{"formula": "Tl3O4", "sg": "Fd-3m", "xc": "ML-r²SCAN", "inverse volume compressibility [GPa]": 116}
{"formula": "Hf16Mg5Ag4Pt12Rh2", "sg": "Pmmn", "xc": "ML-r²SCAN", "reflectivity for light of wavelength 450 nm [%]": 42.9}
{"formula": "Rh7Ge3B2", "sg": "Cmmm", "xc": "ML-r²SCAN", "bare conduction-electron plasma energy Ep [eV]": 2.68}
{"formula": "defect-spinel aluminium sulfide", "case": "Cu(Al) center, at the chemical potential limit most favorable to the defect", "xc": "ML-r2SCAN with HSE06 band edges", "remark": "further charges may be stable", "formation energy at the VBM for charge state -1 [eV]": 2.11}
{"formula": "Sc4PdAgGa2", "sg": "No. 166", "xc": "ML-r²SCAN", "electronic DOS at the Fermi energy [per eV per atom]": 0.550}
{"formula": "V9Zn8Ni4", "sg": "P1", "xc": "ML-r²SCAN", "interband contribution to ε2 at 0.5 eV": 76}
{"formula": "Mg2Cr12CoMo9", "sg": "No. 13", "xc": "ML-r²SCAN", "ε2 at 633 nm": 33.7}
{"formula": "BaSrP2O7", "sg": "No. 62", "xc": "ML-r2SCAN with spin–orbit coupling", "valence-band spin-splitting energy [meV]": 0.00}
{"formula": "Sr4GeN4", "sg": "No. 2", "xc": "ML-r2SCAN shifted to the HSE06 gap", "refractive-index anisotropy at 589 nm": 0.127}
{"formula": "Rb4CdSb2", "sg": "No. 166", "xc": "ML-r²SCAN", "energy separation between the two highest valence bands [eV]": 0.003}
{"formula": "NbO2", "sg": "I41/a", "case": "N on O's site, in the growth that favours it most", "xc": "ML-r2SCAN with HSE06 band edges", "remark": "further charges may be stable", "formation energy at the VBM for charge state +1 [eV]": 1.42}
{"formula": "LaScO4", "sg": "No. 125", "xc": "ML-r2SCAN+U and HSE06", "max. polar LO freq. [cm⁻¹]": 811}